monoclinic magnesium arsenide (Mg3As2) (space group P2/m, No. 10), (100)-oriented surface; ML-r²SCAN; ionization potential (IP): 4.53 eV
orthorhombic CuGaZrS3 (space group Cmcm, No. 63), (112)-oriented surface; ML-r²SCAN; ionization potential (IP): 5.28 eV
orthorhombic BaMg2Si2RuF18 (space group Immm, No. 71), (010)-oriented surface; ML-r2SCAN+U+rVV10; ionization potential (IP): 8.05 eV
monoclinic Ca3Al2P4 (space group C2/c, No. 15), (010)-oriented surface; ML-r²SCAN; ionization potential (IP): 4.20 eV